Surrogate-model predictions

Crystal	Theory	Remark	Work of separation [J/m2]
P-62m Pt2Ge(11-21) on Pnma ZrPtGe(101)	ML-estimated r2SCAN+rVV10	-	3.18
Pnma TiSi(110) on I4/mmm TiGa3(112)	ML-estimated r2SCAN+rVV10	-	2.53
P42/mnm CrO2(110) on Im-3m Mo(100)	ML-estimated r2SCAN+rVV10	-	3.29
tetragonal CuAu(001) on cubic NiMnSb(110)	ML-estimated r2SCAN+rVV10	-	2.66
monoclinic Nb2O5(100) on cubic ZnS(110)	ML-estimated r2SCAN+rVV10	-	0.41
orthorhombic YF3(010) on monoclinic HfS3(001)	ML-estimated r2SCAN+rVV10	-	0.26
Pm-3m PdCu3(100) on P-3m1 Ag2BaS2(0001)	ML-estimated r2SCAN+rVV10	this method failed a lab check: work of separation	1.56
hexagonal Ni3N(0001) on cubic NaCl(100)	ML-estimated r2SCAN+rVV10	this method failed a lab check: work of separation	0.56
Pbca HfO2(001) on Fm-3m PbS(110)	ML-estimated r2SCAN+rVV10	-	0.55
interface between Ce(111) and B-terminated Mo2B(001)	ML-estimated r2SCAN+rVV10	this method has passed no lab check, and failed one on pairs that react	3.45
P63/mmc Ti2AlC(0001) on R-3m KDyS2(0001)	ML-estimated r2SCAN+rVV10	this method failed a lab check: work of separation	0.38
B27-TiB(001) on tetragonal Nd2O2Te(103)	ML-estimated r2SCAN+rVV10	this method failed a lab check: work of separation	1.83
Im-3m Fe(110) on I-4 Ti3Ge(110)	ML-estimated r2SCAN+rVV10	-	4.07
cubic YMg(110) on cubic CaF2(110)	ML-estimated r2SCAN+rVV10	this method failed a lab check: work of separation	1.09
cubic YbHg(110) on Td-WTe2(001)	ML-estimated r2SCAN+rVV10	-	1.12
β-Mo2N(100) on hexagonal Hf(10-10)	ML-estimated r2SCAN+rVV10	-	4.21